Estimated by a model fitted to DFT

{"compound": "HfO2", "space_group": "Pca21", "system": "Lu on Hf's site next to interstitial C", "method": "ML-estimated HSE06", "binding energy (positive if they attract) (Lu_Hf(-1) + C_i(+1) → Lu_Hf–C_i(0)) [eV]": 0.43}
{"compound": "diamond cubic silicon", "space_group": "Fd-3m", "system": "(Cu_Si + Ge_Si) complex", "method": "ML-HSE06", "binding energy (positive if they attract) (Cu_Si(0) + Ge_Si(0) → Cu_Si–Ge_Si(0)) [eV]": 0.1}
{"compound": "zinc-blende GaAs", "space_group": "F-43m", "system": "F on As's site next to a vacancy of Ga", "method": "ML-HSE06", "binding energy (positive if they attract) (Fermi level at the conduction band's bottom) [eV]": 1.66}
{"compound": "cubic indium phosphide", "space_group": "F-43m", "system": "(H_i + K_i) complex", "method": "ML-estimated HSE06", "binding energy (positive if they attract) (Fermi level at the conduction band's bottom) [eV]": 0.68}
{"compound": "monoclinic gallium oxide", "system": "(Ca_Ga + Na_Ga) complex", "method": "surrogate HSE06", "binding energy (positive if they attract) (Ca_Ga(-1) + Na_Ga(-1) → Ca_Ga–Na_Ga(-2)) [eV]": -0.05}
{"compound": "3C-silicon carbide", "space_group": "F-43m", "system": "(P_Si + Cr_i) complex", "method": "ML-HSE06", "binding energy (positive if they attract) (between neutral defects) [eV]": 0.33}
{"compound": "IGZO (InGaZnO4)", "space_group": "P2/m", "system": "(Al_Zn + Ca_In) complex, ordered arrangement of the alloy atoms", "method": "ML-HSE06", "binding energy (positive if they attract) (Al_Zn(+1) + Ca_In(-1) → Al_Zn–Ca_In(0)) [eV]": 0.37}
{"compound": "monoclinic ZrO2", "space_group": "P21/c", "system": "vacancy of Zr next to interstitial K", "method": "ML-HSE06", "binding energy (positive if they attract) (between neutral defects) [eV]": 5.33}
{"compound": "3C-gallium phosphide", "system": "(Si_Ga + Li_i) complex", "method": "ML-estimated HSE06", "binding energy (positive if they attract) (Si_Ga(+1) + Li_i(+1) → Si_Ga–Li_i(+2)) [eV]": -0.43}
{"compound": "h-BN", "space_group": "P63/mmc", "system": "Ga on N's site next to Mg on B's site", "method": "ML-estimated HSE06", "binding energy (positive if they attract) (Ga_N(+1) + Mg_B(+1) → Ga_N–Mg_B(+2)) [eV]": 4.7}
{"compound": "α-gallium nitride", "system": "(v_Ga + N_i) complex", "method": "ML-predicted HSE06", "binding energy (positive if they attract) (v_Ga(+1) + N_i(+1) → v_Ga–N_i(+2)) [eV]": 3.9}
{"compound": "α-beryllium oxide", "system": "(C_O + Cl_i) complex", "method": "surrogate HSE06", "binding energy (positive if they attract) (C_O(-1) + Cl_i(+1) → C_O–Cl_i(0)) [eV]": 3.74}
{"compound": "rutile germanium dioxide", "space_group": "P4_2/mnm", "system": "(La_Ge + Zr_Ge) complex", "method": "ML-estimated HSE06", "binding energy (positive if they attract) (La_Ge(0) + Zr_Ge(0) → La_Ge–Zr_Ge(0)) [eV]": 0.23}
{"compound": "ZrSiO4", "space_group": "I41/amd", "system": "Al on Si's site next to Mg on Zr's site", "method": "ML-predicted HSE06", "binding energy (positive if they attract) (Al_Si(-1) + Mg_Zr(-1) → Al_Si–Mg_Zr(-2)) [eV]": 0.06}
{"compound": "2H-WSe2", "space_group": "P63/mmc", "system": "Ti on W's site next to interstitial H", "method": "ML-predicted HSE06", "binding energy (positive if they attract) (Ti_W(-1) + H_i(+1) → Ti_W–H_i(0)) [eV]": 0.65}
{"compound": "α-quartz SiO2", "space_group": "P3221", "system": "Sn on Si's site next to Sn on Si's site", "method": "surrogate HSE06", "binding energy (positive if they attract) (Sn_Si(-1) + Sn_Si(0) → Sn_Si–Sn_Si(-1)) [eV]": 0.13}
{"compound": "α-Al2O3", "space_group": "R-3c", "system": "Nb on Al's site next to P on O's site", "method": "estimated HSE06", "binding energy (positive if they attract) (Nb_Al(+2) + P_O(+1) → Nb_Al–P_O(+3)) [eV]": -0.01}
{"compound": "tetragonal tin monoxide", "system": "(Fe_Sn + Mg_Sn) complex", "method": "ML-HSE06", "binding energy (positive if they attract) (between neutral defects) [eV]": 0.34}
{"compound": "zinc-blende ZnS", "space_group": "F-43m", "system": "(Ba_Zn + Si_Zn) complex", "method": "surrogate HSE06", "binding energy (positive if they attract) (Ba_Zn(0) + Si_Zn(0) → Ba_Zn–Si_Zn(0)) [eV]": 0.47}
{"compound": "c-indium oxide", "system": "(Ge_In + Li_In) complex", "method": "ML-estimated HSE06", "binding energy (positive if they attract) (Ge_In(+1) + Li_In(-1) → Ge_In–Li_In(0)) [eV]": 0.69}
{"compound": "hexagonal La2O3", "space_group": "P-3m1", "system": "C on La's site next to Cl on O's site", "method": "surrogate HSE06", "binding energy (positive if they attract) (C_La(+1) + Cl_O(+1) → C_La–Cl_O(+2)) [eV]": 1.29}
{"compound": "wurtzite aluminum nitride", "space_group": "P6_3mc", "system": "(Ag_Al + Mg_Al) complex", "method": "ML-HSE06", "binding energy (positive if they attract) (Ag_Al(+1) + Mg_Al(0) → Ag_Al–Mg_Al(+1)) [eV]": 0.25}
{"compound": "C", "space_group": "Fd-3m", "system": "Cl on C's site next to Ge on C's site", "method": "surrogate HSE06", "binding energy (positive if they attract) (Cl_C(+1) + Ge_C(0) → Cl_C–Ge_C(+1)) [eV]": 0.37}
{"compound": "ordered Hf0.5Zr0.5O2", "space_group": "Pc", "system": "(Ga_Hf + Co_i) complex, ordered arrangement of the alloy atoms", "method": "estimated HSE06", "binding energy (positive if they attract) (Ga_Hf(0) + Co_i(+3) → Ga_Hf–Co_i(+3)) [eV]": 1.41}
{"compound": "zinc-blende ZnSe", "system": "(Fe_Zn + Cl_i) complex", "method": "ML-HSE06", "binding energy (positive if they attract) (Fe_Zn(0) + Cl_i(0) → Fe_Zn–Cl_i(0)) [eV]": 0.45}
{"compound": "rock-salt magnesium oxide", "system": "(Na_Mg + Fe_i) complex", "method": "ML-predicted HSE06", "binding energy (positive if they attract) (Na_Mg(-1) + Fe_i(+1) → Na_Mg–Fe_i(0)) [eV]": 0.65}
{"compound": "2H-MoS2", "space_group": "P63/mmc", "system": "Ca on Mo's site next to interstitial F", "method": "surrogate HSE06", "binding energy (positive if they attract) (Ca_Mo(-2) + F_i(-1) → Ca_Mo–F_i(-3)) [eV]": -0.27}
{"compound": "zircon-type hafnium silicate", "system": "complex formed by silicon-site magnesium and the vanadium interstitial", "method": "ML-predicted HSE06", "binding energy (positive if they attract) (Mg_Si(-2) + vanadium_i(0) → Mg_Si–vanadium_i(-2)) [eV]": 0.52}
{"compound": "cubic BAs", "space_group": "F-43m", "system": "vacancy of As next to interstitial Na", "method": "estimated HSE06", "binding energy (positive if they attract) (v_As(0) + Na_i(+1) → v_As–Na_i(+1)) [eV]": 1.18}
{"compound": "zinc-blende Si0.5Ge0.5", "space_group": "F-43m", "system": "(Mn_Ge + Be_i) complex, ordered arrangement of the alloy atoms", "method": "surrogate HSE06", "binding energy (positive if they attract) (Mn_Ge(-1) + Be_i(0) → Mn_Ge–Be_i(-1)) [eV]": 0.66}
{"compound": "β-Si3N4", "space_group": "P63/m", "system": "Be on Si's site next to O on N's site", "method": "ML-HSE06", "binding energy (positive if they attract) (Be_Si(-1) + O_N(+1) → Be_Si–O_N(0)) [eV]": 1.65}